These calculated values have been blurred a little, so none is exact

According to approximate HSE06, Zn interstitial in the 0 charge state in Al2O3 (C2/m) (θ-phase) has a diffusion barrier (along [0 1 0]) of 0.35 eV. At the approximate r2SCAN level, the S_N-V_N pair with charge +2 in BN (hexagonal) (remark: The guest and the vacancy have formal charges of one sign, so they may repel, and be kept together only by the definition; At the highest saddle the closed shell isn't the lowest electronic state) shows a migration barrier (in all three dimensions) of 5.71 eV. At the approximate r2SCAN level, the interstitial La atom with charge +3 in SrTiO3 (tetragonal) (remark: In r2SCAN a form with the displaced host atom further from the guest, or the host further rearranged, lies up to 0.8 eV below the lowest compact form) shows a rate-limiting migration barrier (in all three dimensions) of 1.45 eV. According to approximate r2SCAN, Mn migration by the vacancy mechanism in Ti (P63/mmc) (hcp, on Ti's site, paired with a vacancy of Ti) has a rate-limiting migration barrier (within the (0 0 1) plane) of 0.97 eV. At the approximate HSE06 level, the 0 state of the interstitial He atom in ZnS (zinc-blende) shows a hopping barrier for long-range diffusion (in all three dimensions) of 1.22 eV. According to approximate r²SCAN, vanadium interstitial migration in zinc-blende boron monoarsenide (F-43m) (neutral, unpaired electrons: 1) (remark: If the spin changes on the way, to 3 unpaired electrons, the barrier in r2SCAN could be as low as 2.75 eV; If the spin changes on the way, to 3 unpaired electrons, the barrier in HSE06 could be as low as 2.60 eV) has an E_mig for 3D diffusion of 2.6 eV. At the approximate HSE06 level, the -1 state of mobile interstitial N in CaF2 (fluorite-type, unpaired electrons: 2) shows a diffusion barrier (in all three dimensions) of 0.66 eV. At the approximate HSE06 level, Sn on interstitial sites in charge state +2 in GeO2 (α-quartz) shows an activation energy for migration (along [0 0 1]) of 0.22 eV.